Properties predicted by machine learning:

Ni(111) on CaZrO3(001) (orthorhombic perovskite structure) by ML-r2SCAN+rVV10 with HSE06 band edges => n-type barrier height 1.94 eV
V(110) deposited on GaN(11−20) by ML-r2SCAN+rVV10 with HSE06 band edges => n-type barrier height 0.85 eV
Sb(0001) deposited on YAlO3(100) by ML-r2SCAN+rVV10 with HSE06 band edges => n-type barrier height 3.80 eV
Ir(001) deposited on Nb2O5(100) by ML-r2SCAN+rVV10 with HSE06 band edges => n-type barrier height 0.94 eV
Ni(001) deposited on SrF2(111) by ML-r2SCAN+rVV10 with HSE06 band edges => n-type barrier height 3.34 eV
Al(001) deposited on YF3(010) by ML-r2SCAN+rVV10 with HSE06 band edges => n-type barrier height 3.25 eV
Rh(001) deposited on SrF2(111) by ML-r2SCAN+rVV10 with HSE06 band edges => n-type barrier height 3.85 eV
Al(111) deposited on ZnO(11−20) by ML-r2SCAN+rVV10 with HSE06 band edges => n-type barrier height -0.31 eV
Mo(110) deposited on ScPO4(100) by ML-r2SCAN+rVV10 with HSE06 band edges => n-type barrier height 1.97 eV
Ir(001) on SrO-ended SrTiO3(001) (cubic perovskite structure) by ML-r2SCAN+rVV10 with HSE06 band edges => n-type barrier height 1.02 eV
Fe(110) deposited on YAlO3(100) by ML-r2SCAN+rVV10 with HSE06 band edges => n-type barrier height 3.04 eV
Bi(0001) deposited on Ta2O5(100) by ML-r2SCAN+rVV10 with HSE06 band edges => n-type barrier height 0.51 eV